According to ML-GGA-PBEsol, perovskite calcium tin oxide (102) has a surface energy γ of 1.5 J/m². According to ML-r²SCAN, the (310) face of K-Au-Cd compound K₅Au₄Cd₄ (No. 87) has a surface energy γ of 0.3 J/m². At the ML-r²SCAN level, the (01-12) surface of BiInS3 (R3c) shows a surface energy γ of 0.4 J/m². At the ML-r²SCAN level, CdBiO₂Cl (110) (No. 107) shows a surface energy γ of 0.6 J/m². At the ML-r2SCAN+rVV10 level, TlCa₅O₇H₆F₅ (010) (No. 6) shows a surface energy γ of 0.8 J/m². At the ML-r2SCAN+rVV10 level, GaPO₃ (0001) (No. 148) shows a surface energy γ of 0.1 J/m². At the ML-r²SCAN level, tin(II) sulfide (011) (No. 62) shows a surface energy γ of 0.2 J/m². At the ML-GGA-PBEsol level, the (0001) face of La-Cu-Zn compound La₂Cu₂Zn₁₅ (No. 166) shows a surface energy γ of 1.3 J/m². At the ML-r²SCAN level, the (112̄) face of La₂Cr₂C₃ (lanthanum chromium carbide) (No. 12) shows a surface energy γ of 1.2 J/m². At the ML-r2SCAN+rVV10 level, the (101) face of SrAg₂Se₂ (strontium silver selenide) (No. 141) shows a surface energy γ of 0.6 J/m². According to ML-r²SCAN, the (100) face of Ti-Ni-Bi compound Ti₃Ni₄Bi₄ (No. 121) has a surface energy γ of 1.3 J/m². According to ML-r²SCAN, the (102) face of BaIrB (barium iridium boride) (No. 129) has a surface energy γ of 0.8 J/m². At the ML-r²SCAN level, the (20-1) surface of Be3V2O8 (C2) shows a surface energy γ of 0.7 J/m². According to ML-r²SCAN, CaZr₈TcC₁₀N₂₀ (101̄0) (No. 164) has a surface energy γ of 1.0 J/m². At the ML-r²SCAN level, the (105) face of Sr-Os-Be compound SrOs₂Be₂ (No. 139) shows a surface energy γ of 1.1 J/m². At the ML-r²SCAN level, the (111) face of Sc₆Ca₂C (scandium calcium carbide) (No. 225) shows a surface energy γ of 0.9 J/m². According to ML-r²SCAN, AlGaTlRbS₄ (110) (No. 15) has a surface energy γ of 0.2 J/m². According to ML-r²SCAN, the (101) face of AgIrSi (silver iridium silicide) (No. 62) has a surface energy γ of 1.2 J/m². At the ML-GGA-PBEsol level, the (0001) face of Ti₈N₅ (titanium nitride) (No. 166) shows a surface energy γ of 2.7 J/m². According to ML-r²SCAN, ZnCa₂Ge₂OS₆ (201) (No. 113) has a surface energy γ of 0.6 J/m². At the ML-r2SCAN+rVV10 level, the (001) surface of KNi3 (I-4m2) shows a surface energy γ of 0.2 J/m². At the ML-r²SCAN level, the (01-18) surface of ZrGa3ReGe10Mo15 (R3m) shows a surface energy γ of 1.9 J/m². At the ML-r2SCAN+rVV10 level, the (001) face of ScCoC₂ (scandium cobalt carbide) (No. 129) shows a surface energy γ of 2.0 J/m². At the ML-r²SCAN level, the (001) face of BaScF₅ (barium scandium fluoride) (No. 71) shows a surface energy γ of 0.4 J/m².